At the ML-DFT-r2SCAN level, Rb3CaZn2F9 (P-3m1) shows an estimated Eg of 5.7 eV.